Rough figures, taken from calculations and perturbed at random

NiSi2 (Fm-3m), As_Si with a neighbouring V_Si, fluorite-type / approximate r2SCAN / activation energy for migration (in all three dimensions): 1.18 eV
InGaAs2, diffusing La interstitials in charge state +3, ordered zinc-blende / approximate r2SCAN / migration energy (within the (0 0 1) plane): 1.08 eV